Surrogate-model predictions

{"formula": "β-carborundum", "case": "(N_C–Zr_C) defect complex", "xc": "surrogate DFT-HSE06", "binding energy (positive if they attract) (N_C(+1) + Zr_C(+1) → N_C–Zr_C(+2)) [eV]": 0.05}
{"formula": "diamond-cubic germanium", "case": "molybdenum diffusing interstitially, charge state +3", "xc": "ML-DFT-r2SCAN", "migration barrier [eV]": 1.37}